cubic Ti₇SiC₈ (Fm-3m), neutral vacant C site, C-rich | ML-r²SCAN | E_f 0.07 eV
amorphous Si59Ca23B12W6 oxide | ML-r²SCAN (remark: a learned potential made the glass) | DC dielectric constant 6.11
orthorhombic Mg₄ZnO₅ (Cmcm), Mg and Zn on each other's sites, charge: 0 | ML-r²SCAN | energy cost of swapping two nearby atoms -0.13 eV
triclinic Ba₈Ca₄Ga₄Fe₂Po₂O (P1) | ML-HSE06 | predicted band gap 0.00 eV
crystalline HfAlN₂ on a-ZrO₂ | ML-r²SCAN (remark: a learned potential made the glass) | unrelaxed work of separation 3.55 J m-2
orthorhombic Yb₂O₂(SiO₃) (Cmcm) | ML-r²SCAN | CBM effective mass 33 m₀
orthorhombic KNH₂ (potassium amide) (Fddd) | ML-r²SCAN (remark: without LO-TO splitting) | highest Γ-point phonon frequency 3395 cm⁻¹
amorphous Ta52Hf48 oxynitride with 6% N | ML-r2SCAN+rVV10 (remark: a learned potential made the glass) | mass density ρ_m 8.71 g/cc